Estimates, from a fitted model

For each compound: ML-estimated electrical resistivity [μΩ cm]; ML-estimated bulk modulus [GPa]; ML-estimated thermal conductivity [W/(m K)]; ML-estimated melting point [K]; ML-estimated linear thermal expansion coefficient [10⁻⁶/K]
Er4 Pr3 Sb13: 100 60 8 1474 14
Mn2 P2 Pr1: 240 82 4.6 1727 15
Al1 Au1 Yb1: 43 87 19 1364 15
MnNi0.45Cu1.55Sb: 45 93 18 1095 18
N1 Te1 Ti2: 90 125 12 2054 12
Au4 V8 Zr1: 140 184 4.8 1775 10
Pd4 Sb4 V3: 170 109 3.0 1264 12
Ti6Co16Ge7 [Fm-3m]: 210 184 6.5 1656 11
InCrSb3: 100 57 4.2 850 13
Cu1 Ni1 Si1: 19 162 41 1212 14
Au0.8Sn0.2: 19 120 38 872 19
SbTe: 100 38.0 1.0 846 17
K0.95Ni1.581Fe0.279Se2: 170 36.0 2.4 1130 24
MgPrPt3: 37 134 21 1774 11
V0.873Se0.097Sb2: 160 82 2.0 1250 14
PtVSb3: 240 96 2.6 1154 11